Learned estimates of DFT results for real and hypothetical materials.

When ZnCo2B2 [Cc, monoclinic] is calculated with ML-r2SCAN, the lowest plasmon energy is 19.2 eV.
We ran ML-r2SCAN on SrP2AlSi [P4/nmm, tetragonal] and found that its lowest plasmon energy is 15.2 eV.
We ran ML-r2SCAN on V4TiRu5 [P4/mmm, tetragonal] and found that its lowest plasmon energy is 10.6 eV.
We ran ML-r2SCAN on LaMg6CrS2O5 [R-3m, rhombohedral] and found that its lowest plasmon energy is 4.1 eV.
We ran ML-r2SCAN on SmPdSi [Pnma, orthorhombic] and found that its lowest plasmon energy is 15.0 eV.
When SrY2Te3 [P-3m1, trigonal] is calculated with ML-r2SCAN+rVV10, the lowest plasmon energy is 2.2 eV.
We ran ML-r2SCAN on HfSc2Cu2Pt2Rh2Au2 [C2, monoclinic] and found that its lowest plasmon energy is 11.8 eV.
When SrIr2B [R-3m, rhombohedral] is calculated with ML-r2SCAN, the lowest plasmon energy is 13.4 eV.
When Sr2AgZn3Sn4 [P-4m2] is calculated with ML-r2SCAN, the lowest plasmon energy is 11.9 eV.
We ran ML-r2SCAN on La2Rh3Ga5 [Ibam, orthorhombic] and found that its lowest plasmon energy is 13.7 eV.
When Y2Ru2Pt2B [P21/c] is calculated with ML-r2SCAN, the lowest plasmon energy is 13.1 eV.
When Sr3Pt7Ga2 [R-3m, rhombohedral] is calculated with ML-r2SCAN, the lowest plasmon energy is 11.8 eV.
We ran ML-r2SCAN+rVV10 on Zr3P2S [P63/mmc] and found that its lowest plasmon energy is 19.6 eV.
When Ba3Zr2In2RuPt [P63/mmc] is calculated with ML-r2SCAN, the lowest plasmon energy is 10.4 eV.
When La3Ag2Sn [C2/m] is calculated with ML-r2SCAN, the lowest plasmon energy is 11.4 eV.
When NdMg5Co [Cmcm] is calculated with ML-r2SCAN, the lowest plasmon energy is 11.5 eV.